Estimates for ideal, clean interfaces

{"compound": "Al₂SiO₅(001)/Ir(111) interface", "method": "ML-predicted r2SCAN+rVV10", "remark": "this method failed a lab check: a work of adhesion's change between two substrates", "W_sep [J m-2]": 1.11}